Machine-learning estimates, not calculations

Compound, Space group, Case, Theory, Result
silicon, -, interstitial Na next to interstitial Na, estimated HSE06, binding energy of the pair in charge state 0 -0.03 eV
zinc-blende CdTe, -, W substituting for Cd beside a Ca_Cd substitution, ML-estimated HSE06, binding energy (positive if they attract) (Ca_Cd(0) + W_Cd(+1) → Ca_Cd–W_Cd(+1)) 0.1 eV
rock-salt MgO, -, Ca occupying one Mg site with the Sc-on-Mg substitution as its nearest neighbour, surrogate HSE06, binding energy of the neutral pair 0.05 eV
zinc-blende GaAs, F-43m, complex of magnesium in place of one gallium atom and substitutional sodium on the gallium sublattice, ML-HSE06, binding energy (positive if they attract) (Fermi level at the conduction band's bottom) -0.6 eV
2H-MoS2, P63/mmc, nearest-neighbour pair of Se at a site normally held by S and one Ba atom in place of a host Mo atom, estimated HSE06, binding energy (positive if they attract) (Ba_Mo(-2) + Se_S(0) → Ba_Mo–Se_S(-2)) -0.09 eV
α-Al2O3, R-3c, O on Al's site next to interstitial C, ML-predicted HSE06, complex binding energy with E_F at the valence band's top -1.15 eV
monoclinic ZrO2, -, Ba_Zr-H_i complex, estimated HSE06, "binding energy, neutral complex from neutral partners 3.84 eV"
β-Si3N4, P63/m, C substituting for N paired with the Y_Si substitutional defect at nearest-neighbour distance, surrogate HSE06, stabilization energy of the pair in C_N(+1) + Y_Si(0) → C_N–Y_Si(+1) 0.86 eV